Estimates for ideal, clean interfaces

ML-r2SCAN+rVV10 predicts that P21/c Sr2B2O5(101) on Pca21 ZrO2(100) has a work of separation of 1.02 J/m².
ML-r2SCAN+rVV10 predicts that sodium(110) [Im-3m] on top of aluminum fluoride (01-12) [R-3c] (remark: this method failed a lab check: work of separation) has a work of separation of 0.78 J/m².
ML-r2SCAN+rVV10 gives zirconium trialuminide (001) [I4/mmm] on top of dimolybdenum boride (001) [I4/mcm] a work of separation of 4.71 J/m².
ML-r2SCAN+rVV10 predicts that Pm-3m TiIr3(110) on Pnma Sb2S3(101) (remark: this method failed a lab check: work of separation) has a work of separation of 2.84 J/m².
ML-r2SCAN+rVV10 predicts that SmRh(111) [Pm-3m] on top of cesium lead bromide (100) [Pm-3m] (remark: this method failed a lab check: work of separation) has a work of separation of 1.38 J/m².
ML-r2SCAN+rVV10 predicts that I4/mcm Hf2Ge(101) on I4/mmm Ba3In2O6(001) (remark: this method failed a lab check: work of separation) has a work of separation of 1.99 J/m².
ML-r2SCAN+rVV10 gives SrTl(100) [Pm-3m] on top of LaRh(010) [Cmcm] a work of separation of 1.89 J/m².
ML-r2SCAN+rVV10 gives tungsten disilicide (110) [I4/mmm] on top of silver(110) [Fm-3m] a work of separation of 2.3 J/m².
ML-r2SCAN+rVV10 gives tungsten carbide (10-11) [P-6m2] on top of silver(100) [Fm-3m] a work of separation of 2.7 J/m².
ML-r2SCAN+rVV10 gives yttrium platinum antimonide (100) [F-43m] on top of lithium zinc nitride (100) [F-43m] a work of separation of 1.26 J/m².
ML-r2SCAN+rVV10 gives Pd(111) on SiO2(0001) (quartz structure) (remark: this method failed a lab check: a work of adhesion's change between two substrates) a work of separation of 0.42 J/m².
ML-r2SCAN+rVV10 gives niobium tetratelluride (110) [P4/mcc] on top of silicon ditelluride (10-10) [P-3m1] a work of separation of 0.25 J/m².